Properties predicted by machine learning for materials that may not exist (not simulated directly):

La₃Pd₂Cu₉ (Immm) by ML-DFT-r2SCAN => imaginary part of the dielectric constant at a wavelength of 633 nm 15
InGaP₂(112) [zincblende (110)] on top of antimony triiodide (011̄2) by ML-r2SCAN+rVV10 => closest atomic contact across the interface 2.6 Å
Y₂Pt₂O₇ (P2₁) by ML-r2SCAN+SOC => r²SCAN bandgap including SOC 1.5 eV
GdRhO3 (Pnma) by ML-BEEF-vdW => lowest energy among non-FM spin configurations, referenced to FM -2 meV per magnetic atom
Mg₈PtZn₂ (C2/m) by ML-DFT-r2SCAN => C66 36 GPa
La8AuGe5 (I-4) by ML-DFT-r2SCAN => interband imaginary permittivity ε″ at 3 eV 12
NiSn₂S₃ (C2/m), evaluated at temperature T = 300 K by ML-r2SCAN+rVV10 => median MFP of heat-carrying phonons 11 nm